Learned estimates of DFT results for possibly hypothetical materials (not first-principles results):

orthorhombic lithium niobate (LiNbO3) [No. 52]
functional: ML-HSE06, on the structure from r²SCAN
optical dielectric constant ε∞ calculated with HSE06: 4.2

Pt3As [I-4]
functional: ML-r2SCAN
formation enthalpy: -0.2 eV/atom

MgWO4 [I41/a], neutral O vacancy, O-rich
functional: ML-HSE06
energy of formation: 5.4 eV

glassy 27.5B2O3·40.3CaO·25.5SiO2·6.7Al2O3
functional: ML-r2SCAN
remark: a learned potential made the glass
static relative permittivity: 7.1

rhombohedral ordered Na0.5K0.5VMoO6 [No. 146]
functional: ML-r²SCAN+rVV10
estimated band gap: 2.5 eV

rhombohedral Zn2VN5(10-14) surface [No. 166]
functional: ML-RPBE
DFT-RPBE OH adsorption energy: 0.3 eV

LaMgO3 [Pm-3m]
functional: ML-r²SCAN+U
estimated band gap: 0.0 eV

YScO3/PbTiO3 on SrZrO3(001)
functional: an ML model of a dielectric-dependent hybrid+SOC
remark: this method failed a lab check
valence band offset ΔEv (positive if lower in the second layer): -1.0 eV

hexagonal ScMo2AlC2 [No. 194]
functional: ML-r2SCAN
ħω_p: 3.3 eV

triclinic PtSi3As2 [No. 1], germanium replacing arsenic, at the defect's most favorable μ limit
functional: ML-r²SCAN with HSE06 band edges
remark: further charges may be stable
defect formation energy at mid-gap: 0.5 eV

tetragonal ordered Ba0.5Sr0.5AgTeF [No. 99], lanthanum replacing barium, at the defect's most favorable μ limit
functional: ML-r²SCAN with HSE06 band edges
remark: further charges may be stable
defect formation energy at mid-gap: 0.7 eV

tetragonal BeHgSn2As4(101) surface [No. 82]
functional: ML-RPBE
DFT-RPBE CO adsorption energy: -0.4 eV

orthorhombic Ni3B(011) on an orthorhombic NiGe(001) substrate, fit 2
functional: ML-r²SCAN+rVV10
remark: this method failed a lab check
interfacial work of separation: 3.6 J m-2

Bi(0001) on TiO2-ended SrTiO3(001) (cubic perovskite structure)
functional: ML-r²SCAN+rVV10 with HSE06 band edges
Schottky barrier height for electrons: 0.8 eV

K(110)/ScN(001) interface
functional: ML-r²SCAN+rVV10
remark: this method failed a lab check
interfacial work of separation: 0.4 J m-2

tetragonal Hf2TaTl [No. 123]
functional: ML-r2SCAN
formation enthalpy: 0.0 eV/atom

melt-quenched amorphous Zn61Ni13B26
functional: ML-r2SCAN
remark: a learned potential made the glass; the modulus is about 15% above a fully relaxed glass's
E: 98 GPa

cubic Si(110) on a trigonal CaCd2Sb2(10-11) substrate
functional: ML-r²SCAN+rVV10
remark: this method failed a lab check
interfacial work of separation: 1.0 J m-2

trigonal erbium hydroxide (Er(OH)3) [No. 156]
functional: ML-r2SCAN
optical permittivity ε_opt: 3.1

amorphous Ge90Si7La3 oxide
functional: ML-r2SCAN
remark: a learned potential made the glass
static relative permittivity: 6.1

tetragonal LaRuCuGa2 [No. 129]
functional: ML-r2SCAN
B0: 105 GPa

NiAs contact to CdZnTe2(110)
functional: ML-r²SCAN with HSE06 band edges
remark: this method failed a lab check
Schottky barrier height for electrons: 0.7 eV

orthorhombic KRhTiO4(101) surface [No. 74]
functional: ML-r2SCAN
valence band maximum below the vacuum level: 2.6 eV

monoclinic AuIn5Te8 [No. 5]
functional: ML-r²SCAN+rVV10
electron effective mass m*: 0.11 m0

glassy Si0.76Al0.24O1.689N0.127
functional: ML-HSE06
remark: a learned potential made the glass
estimated electronic gap counting tail states: 5.4 eV

tetragonal LaTiIn(103) surface [No. 129]
functional: ML-r²SCAN+rVV10
electron work function: 3.6 eV

RbVO(SO4)2 [P212121], neutral O vacancy, O-rich
functional: ML-r2SCAN
energy of formation: 1.1 eV

Bi2Se3 [P21/c], Bi and Se on each other's sites, charge: 0
functional: ML-r²SCAN+rVV10
formation energy of a close antisite pair: 2.0 eV

monoclinic ScGaAl2O6 [No. 14]
functional: ML-r2SCAN
direction-averaged coefficient of linear thermal expansion (CLTE) at room temperature: 6 ppm/°C

orthorhombic ordered Na0.8Li0.2F(111) surface [No. 71]
functional: ML-r²SCAN+rVV10
valence band maximum below the vacuum level: 7.1 eV

monoclinic N13H14Br2Ti [No. 15]
functional: ML-r²SCAN+rVV10
effective mass (holes): 23 m0

Ca6P3HBr2 [P-3m1]
functional: ML-r2SCAN
electron effective mass m*: 0.8 m0